Estimated by a model fitted to DFT

Formula, Theory, Remark, Work of separation [J/m²]
Pm-3m TmIn3(100) on P-6m2 MoP(10-10), ML-r²SCAN+rVV10, -, 2.56
TaTe2(20-1) on Th2N2Te(101), ML-r²SCAN+rVV10, this method failed a lab check: work of separation, 0.78
CoAl(110) on NbO(110) (niobium monoxide structure), ML-r²SCAN+rVV10, "this method has passed no lab check, and failed one on pairs that react", 2.93
InPO4(011) on CuCl(100), ML-r²SCAN+rVV10, -, 0.94
Sb(01-15) on MgF2(100), ML-r²SCAN+rVV10, this method failed a lab check: work of separation, 0.17
C2/c CaGa4O7(20-1) on Fm-3m K2S(111), ML-r²SCAN+rVV10, -, 1.39
Ca(111) on CoSi2(110), ML-r²SCAN+rVV10, -, 2.69
Ca3PN(110) on cubic ZnS(110), ML-r²SCAN+rVV10, -, 0.69
ScPt3(100) on BaWO4(001), ML-r²SCAN+rVV10, this method failed a lab check: work of separation, 1.36
RuB2(001) on Dy(0001), ML-r²SCAN+rVV10, -, 4.02
PtGe(001) on HfSe3(101), ML-r²SCAN+rVV10, this method failed a lab check: work of separation, 0.99
P42/mnm MoO2(100) on P21/c NdPO4(001), ML-r²SCAN+rVV10, this method failed a lab check: work of separation, 0.53
LiGa(111) on CaTe(100), ML-r²SCAN+rVV10, this method failed a lab check: work of separation, 0.43
NbAs2(001) on Ni3Sn4(100), ML-r²SCAN+rVV10, -, 2.67
MoSi2(001) on Pt3Si(10-1), ML-r²SCAN+rVV10, -, 3.45
Fm-3m Pd(110) on P4/mmm K2PdCl4(100), ML-r²SCAN+rVV10, this method failed a lab check: work of separation, 0.8